ML-DFT-r2SCAN gives In8RhIr2 in Immm a visible light transmittance of a 10 nm film of 24.4 %.

ML-DFT-PBEsol predicts that CeRu2As2 in I4/mmm has a total magnetic moment per atom of 0.001 μB/atom.

ML-DFT-r2SCAN gives Sc4CGeS2 in P2/m an ωp,max of 2.54 eV.

ML-DFT-r2SCAN predicts that Mg2Pd8As in Immm has an interband imaginary permittivity ε″ at 5 eV of 5.12.

ML-DFT-r2SCAN predicts that a (100)-oriented WGaSi surface in Cmcm has an average surface stress (fxx + fyy)/2 (positive in tension) of 2.30 N/m.

ML-r2SCAN+U predicts that SrNi3O4 in Ibam has a largest atom-resolved magnetic moment of 1.60 μ_B.

ML-r2SCAN+rVV10 gives Sn4AsS7 in P-3m1 an interband imaginary permittivity ε″ at 0.5 eV of 5.0.

ML-DFT-r2SCAN gives Al3Rh4Pd in P6/mmm a reflectance at 450 nm of 54.1 %.

ML-DFT-r2SCAN predicts that NdCrFeB6 in Imm2 has a density of states at the Fermi level of 0.192 per eV per atom.

ML-r2SCAN+rVV10 predicts that C15H19NO2S in P-1 has a bulk modulus (K) of 11 GPa.

ML-r2SCAN+SOC predicts that K11P2O8F5 in P1 has a valence-band linear Rashba/Dresselhaus spin-splitting coefficient of 0.0238 eV Å.

ML-r2SCAN+rVV10 predicts that TlCuThSe3 in Cmcm has a second-order elastic constant C66 of 19.0 GPa.

ML-DFT-r2SCAN gives Sc2Pd5Bi3 in Cm a perceptual lightness L* of 77.5.

ML-r2SCAN+rVV10 shifted to the HSE06 gap gives SrLa2Se4 in P2/m an ideal solar cell efficiency for a 0.5 μm thick absorber with direct absorption only of 5.9 %.

ML-DFT-r2SCAN gives Ta2MgPd in P4/mmm a solar absorptance αs (opaque) of 37.7 %.

ML-DFT-r2SCAN predicts that PdY2 in I4/mcm has a minimum plasma energy ħω_p of 2.34 eV.